Estimates for ideal, clean interfaces

- Pbcn Mo2C(010) grown on P-1 CaGe2O5(010): ML-r2SCAN+rVV10 (remark: this method failed a lab check: work of separation) ideal work of separation (W_sep) 1.49 J/m²
- P63/mmc Ti2InN(0001) grown on I4/mcm Pt3Ge(211): ML-r2SCAN+rVV10 ideal work of separation (W_sep) 5.23 J/m²